Machine-learning estimates, not calculations

ML-HSE06 run on monoclinic O2Zr (No. 14), As_O–B_Zr center finished: binding energy (positive if they attract) (As_O(+7) + B_Zr(0) → As_O–B_Zr(+7)) = 3.71 eV
ML-HSE06 run on wurtzite AlN, Ti_Al–Co_i center finished: binding energy (positive if they attract) (between neutral defects) = 1.15 eV
surrogate HSE06 run on 4H-CSi, Be_C–F_C center finished: binding energy (positive if they attract) (Be_C(-1) + F_C(+3) → Be_C–F_C(+2)) = 2.09 eV
ML-HSE06 run on beta-N4Si3 (No. 176), Na_Si–O_N center finished: binding energy (positive if they attract) (Fermi level at mid-gap) = 3.64 eV
surrogate HSE06 run on zinc-blende CdTe (F-43m), C on Cd's site next to interstitial O finished: binding energy (positive if they attract) (C_Cd(+2) + O_i(0) → C_Cd–O_i(+2)) = 0.52 eV
ML-HSE06 run on alpha-quartz SiO2 (P3221), C on Si's site next to interstitial Li finished: binding energy (positive if they attract) (Fermi level at the valence band's top) = -0.51 eV
ML-HSE06 run on cubic GaP, As_P–Ba_Ga center finished: binding energy (positive if they attract) (Fermi level at the valence band's top) = 0.2 eV
ML-predicted HSE06 run on monoclinic HfO2 (No. 14), As_O–C_Hf center finished: binding energy (positive if they attract) (As_O(-1) + C_Hf(-4) → As_O–C_Hf(-5)) = 1.04 eV
ML-HSE06 run on tungstenite (S2W) (No. 194), Mo_W–C_i center finished: binding energy (positive if they attract) (Mo_W(0) + C_i(+2) → Mo_W–C_i(+2)) = 0.11 eV
estimated HSE06 run on rutile (O2Ti), F_O–N_i center finished: binding energy (positive if they attract) (F_O(+1) + N_i(+4) → F_O–N_i(+5)) = -0.04 eV
ML-HSE06 run on ordered Hf0.5Zr0.5O2 (No. 7), Ga_Hf–F_i center, ordered arrangement of the alloy atoms finished: binding energy (positive if they attract) (Ga_Hf(0) + F_i(0) → Ga_Hf–F_i(0)) = 1.23 eV
surrogate HSE06 run on hexagonal La2O3 (No. 164), Ba_La–Fe_i center finished: binding energy (positive if they attract) (Fermi level at mid-gap) = 0.32 eV